Estimates for ideal, clean interfaces

At the ML-r2SCAN+rVV10 level, Pnma PtSi(100) on P42/mnm MnF2(101) (remark: this method failed a lab check: work of separation) shows a work of interfacial separation of 0.94 J m-2.
At the ML-r2SCAN+rVV10 level, rhombohedral LaAlO3(10-11) with a hexagonal BaAgSb(10-10) overlayer shows a work of interfacial separation of 0.74 J m-2.
According to ML-r2SCAN+rVV10, Pbam Bi2Al4O9(100) on Fm-3m K2Te(110) has a work of interfacial separation of 0.82 J m-2.
According to ML-r2SCAN+rVV10, hexagonal Pd2Si(10-10) with a NiAs-type RhTe(10-10) overlayer has a work of interfacial separation of 1.74 J m-2.
At the ML-r2SCAN+rVV10 level, orthorhombic YGe(010) with a hexagonal MnBi(10-10) overlayer shows a work of interfacial separation of 1.44 J m-2.
At the ML-r2SCAN+rVV10 level, cubic ZnAl2O4(100) with a zinc-blende ZnTe(110) overlayer shows a work of interfacial separation of 0.97 J m-2.
At the ML-r2SCAN+rVV10 level, cubic Ir(100) with a hexagonal Pt2Si3(0001) overlayer shows a work of interfacial separation of 4.65 J m-2.
At the ML-r2SCAN+rVV10 level, rhombohedral MgCN2(11-20) with a rhombohedral Bi2Te2Se(0001) overlayer shows a work of interfacial separation of 0.27 J m-2.
According to ML-r2SCAN+rVV10, a Co(0001) coating on Sr-ended SrHfO3(010) (remark: this method failed a lab check: a work of adhesion's change between two substrates) has a work of separation (WoS) of 1.27 J m-2.
At the ML-r2SCAN+rVV10 level, orthorhombic YCuS2(001) with an AlB2-type YSi2(11-20) overlayer (remark: this method failed a lab check: work of separation) shows a work of interfacial separation of 0.93 J m-2.
At the ML-r2SCAN+rVV10 level, trigonal La2O2S(01-11) with a cubic YP(100) overlayer (remark: this method failed a lab check: work of separation) shows a work of interfacial separation of 1.19 J m-2.
According to ML-r2SCAN+rVV10, zinc-blende ZnTe(110) with a hexagonal Pt2B(0001) overlayer (remark: this method failed a lab check: work of separation) has a work of interfacial separation of 1.51 J m-2.
At the ML-r2SCAN+rVV10 level, rhombohedral CuInO2(11-20) with a fcc Pt(110) overlayer (remark: this method failed a lab check: work of separation) shows a work of interfacial separation of 2.22 J m-2.
At the ML-r2SCAN+rVV10 level, trigonal IrGe4(10-11) with an orthorhombic BaPd(010) overlayer shows a work of interfacial separation of 1.73 J m-2.
According to ML-r2SCAN+rVV10, marcasite-type NiSb2(010) with a hexagonal TaSi2(10-10) overlayer has a work of interfacial separation of 1.97 J m-2.
According to ML-r2SCAN+rVV10, cubic SrF2(111) with a tetragonal MoO2(100) overlayer (remark: this method failed a lab check: work of separation) has a work of interfacial separation of 0.47 J m-2.
At the ML-r2SCAN+rVV10 level, trigonal CaMg2Bi2(0001) with a pyrite-type RuTe2(111) overlayer shows a work of interfacial separation of 1.06 J m-2.
According to ML-r2SCAN+rVV10, cubic ZrO2(110) with a cubic PdCu3(110) overlayer (remark: this method failed a lab check: work of separation) has a work of interfacial separation of 1.89 J m-2.
According to ML-r2SCAN+rVV10, cubic SrHg(110) with a face-centered cubic Ag(111) overlayer has a work of interfacial separation of 1.66 J m-2.
According to ML-r2SCAN+rVV10, monoclinic YTaO4(11-1) with a cubic RuGe(100) overlayer has a work of interfacial separation of 0.98 J m-2.
According to ML-r2SCAN+rVV10, P42/mnm TaO2(100) on I-42d AgGaTe2(101) (remark: this method failed a lab check: work of separation) has a work of interfacial separation of 0.43 J m-2.
According to ML-r2SCAN+rVV10, Im-3m Nb(110) on I4/mcm Pt3Ge(112) has a work of interfacial separation of 4.76 J m-2.
According to ML-r2SCAN+rVV10, wurtzite-stannite Cu2ZnSiS4(110) with a hexagonal Mg(10-10) overlayer (remark: this method failed a lab check: work of separation) has a work of interfacial separation of 0.76 J m-2.
According to ML-r2SCAN+rVV10, Pm-3m CoGa(110) on Fd-3m LiGa(100) has a work of interfacial separation of 2.01 J m-2.